Estimates for ideal, clean interfaces

Ta2AlC (0001) [P6_3/mmc] grown on KCuO2 (110) [Cmcm]
functional: ML-r2SCAN+rVV10
remark: this method failed a lab check: work of separation
work of separation: 2.29 J/m²

R-3m Sr3P2O8(01-12) on Fd-3m C(100)
functional: ML-r2SCAN+rVV10
work of separation: 0.91 J/m²

R-3m CdCl2(0001) on P21/m PbTi3O7(101)
functional: ML-r2SCAN+rVV10
work of separation: 0.22 J/m²

Ir (001)/MgF2 (100) interface
functional: ML-r2SCAN+rVV10
remark: this method failed a lab check: a work of adhesion's change between two substrates
work of separation: 0.53 J/m²

Ag2F (01-11) [P-3m1] grown on HfIr3 (100) [Pm-3m]
functional: ML-r2SCAN+rVV10
work of separation: 3.23 J/m²

Nd (0001) [P6_3/mmc] grown on Ir2P (110) [Fm-3m]
functional: ML-r2SCAN+rVV10
work of separation: 3.91 J/m²

Ti2AlC (0001) [P6_3/mmc] grown on SrMoO4 (101) [I4_1/a]
functional: ML-r2SCAN+rVV10
remark: this method failed a lab check: work of separation
work of separation: 2.21 J/m²

Sb2Te3 (0001) [R-3m] grown on BN (0001) [P6_3/mmc]
functional: ML-r2SCAN+rVV10
work of separation: 0.27 J/m²

Hf3Al3C5 (0001) [P6_3/mmc] grown on BaNiO3 (10-10) [P6_3/mmc]
functional: ML-r2SCAN+rVV10
remark: this method failed a lab check: work of separation
work of separation: 2.94 J/m²

YbSi2 (11-20) [P6/mmm] grown on PbS (100) [Fm-3m]
functional: ML-r2SCAN+rVV10
remark: this method failed a lab check: work of separation
work of separation: 0.85 J/m²

NbGa3 (001) [I4/mmm] grown on CaS (100) [Fm-3m]
functional: ML-r2SCAN+rVV10
remark: this method failed a lab check: work of separation
work of separation: 0.73 J/m²

NbN (100) [Fm-3m] grown on BaPd (010) [Cmcm]
functional: ML-r2SCAN+rVV10
work of separation: 0.98 J/m²